Learned estimates of DFT results.

Calculations on C14H14Cl2P4Pb (P2/c, #13) with ML-r2SCAN+rVV10 yield a volume per atom of 12.1 Å³/atom. Calculations on hafnium diarsenide (Pnma, #62) with ML-DFT-r2SCAN yield a lowest free-carrier plasma energy of 1.19 eV. With ML-DFT-r2SCAN, we obtain for B4S7Sr(110) (Pmn21, #31) a predicted surface bandgap E_g of 1.93 eV. Calculations on Bi2CaTa (P4/mmm, #123) with ML-DFT-r2SCAN yield a stiffness coefficient c13 of 33 GPa.